Figure 3. Structure of NbB2Os2, whose ML-estimated elastic constant C11 is 356 GPa.